Estimates, from a fitted model

Columns: ML-estimated refractive index; ML-estimated thermal conductivity [W m⁻¹ K⁻¹]; ML-estimated Young modulus [GPa]
(NF4)2PdCl6: 1.70 1.23 12.2
F6 Mg1 Pb1 Rb2: 1.56 1.35 69
Br2 Hg5 Na4 O6: 2.02 1.43 38.8
As1 Cd2 Ge2 P3: 3.39 4.61 90
SrCa₀.₉₂Mn₀.₀₈C₂O₆: 1.64 2.26 83
F2S: 1.50 1.77 15.0
Co3Al2Si6O18: 1.68 3.47 163
C1 I3: 2.49 1.43 13.8
Bi1 H2 Li5 O5: 1.80 1.85 60
Rb2SCl6: 1.96 0.83 20.6
Ca2 K2 O12 Se3: 1.58 1.67 50
SiSn0.6Pb0.4O3: 1.98 2.25 84
Ba2 Ca1 Ce4 La2 O12: 2.02 1.55 132
Al0.19Ga0.81As: 3.31 12.2 110
Mg1 Pb1 S3 (space group P31c): 2.78 1.08 61
H1 Nd1 O4 Zr1: 2.01 2.25 143